Estimated by a model fitted to DFT

[surrogate r2SCAN] SiC, Fe_Si-V_Si pair in charge state -1, 4H: kinetic barrier to long-range diffusion = 3.58 eV